Machine-learning estimates, not calculations

formula & symmetry & case & method & remark & result \\
\hline
wurtzite aluminum nitride & - & Zn-on-Al substitution adjacent to an As-on-N substitution & surrogate HSE06 hybrid DFT & shallow levels aren't counted & transition level above valence band (+3/+2) 0.55 eV \\
4H-silicon carbide & - & Te-on-Si substitution adjacent to a P-on-C substitution & surrogate HSE06 hybrid DFT & shallow levels aren't counted & transition level above valence band (+1/0) 2.98 eV \\
h-BN & P63/mmc & B on N's site next to Mo on B's site & ML-HSE06 hybrid DFT & shallow levels aren't counted & transition level above valence band (+3/+2) 0.14 eV \\
copper(I) oxide (Cu$_2$O) & #224 & Zr-on-Cu substitution adjacent to a Li-on-Cu substitution & ML-estimated HSE06 hybrid DFT & shallow levels aren't counted & transition level above valence band (0/-1) 1.98 eV \\
bixbyite indium(III) oxide & #206 & interstitial N atom adjacent to a Li-on-In substitution & estimated HSE06 hybrid DFT & shallow levels aren't counted & transition level above valence band (+2/+1) 0.38 eV \\
rhombohedral LAO & #167 & P-on-La substitution adjacent to a C-on-Al substitution & ML-predicted HSE06 hybrid DFT & shallow levels aren't counted & transition level above valence band (-1/-3) 4.41 eV \\
IGZO (InGaZnO$_4$) & #10 & Zr-on-In substitution adjacent to a Nb-on-Zn substitution, ordered arrangement of the alloy atoms & estimated HSE06 hybrid DFT & shallow levels aren't counted & transition level above valence band (+3/+2) 2.34 eV \\
silicon-I & - & interstitial vanadium atom adjacent to an interstitial Ni atom & ML-estimated HSE06 hybrid DFT & shallow levels aren't counted & transition level above valence band (+1/0) 0.89 eV \\
m-hafnia & - & O self-interstitial adjacent to a La-on-Hf substitution & ML-HSE06 hybrid DFT & shallow levels aren't counted & transition level above valence band (+1/0) 1.22 eV \\
C & Fd-3m & Be on C's site next to interstitial K & ML-HSE06 hybrid DFT & shallow levels aren't counted & transition level above valence band (+1/0) 0.87 eV \\
corundum (aluminum oxide) & - & Zr-on-Al substitution adjacent to a Te-on-O substitution & estimated HSE06 hybrid DFT & shallow levels aren't counted & transition level above valence band (+3/+2) 1.36 eV \\
quartz (silicon dioxide) & #154 & Li-on-Si substitution adjacent to an Al-on-Si substitution & ML-estimated HSE06 hybrid DFT & shallow levels aren't counted & transition level above valence band (+1/0) 1.24 eV \\
zinc-blende ZnSe & F-43m & In on Zn's site next to interstitial Na & estimated HSE06 hybrid DFT & shallow levels aren't counted & transition level above valence band (+2/0) 2.3 eV \\
wurtzite gallium(III) nitride & - & N self-interstitial adjacent to an interstitial F atom & ML-HSE06 hybrid DFT & shallow levels aren't counted & transition level above valence band (+1/0) 1.12 eV \\
C-type yttria & - & Y self-interstitial adjacent to a S-on-O substitution & estimated HSE06 hybrid DFT & shallow levels aren't counted & transition level above valence band (+1/0) 5.15 eV \\
zinc blende gallium(III) arsenide & #216 & missing As atom adjacent to a P-on-Ga substitution & surrogate HSE06 hybrid DFT & shallow levels aren't counted & transition level above valence band (+1/0) 0.88 eV \\